largely disordered CdPt/a-Al2O3, interfacial oxygen 2 nm⁻²
functional: ML-r²SCAN
remark: a learned potential made the glass
W_sep (unrelaxed): 2.29 J/m2

crystalline Ti3Mo on amorphous HfO2
functional: ML-r²SCAN
remark: a learned potential made the glass
W_sep (unrelaxed): 4.04 J/m2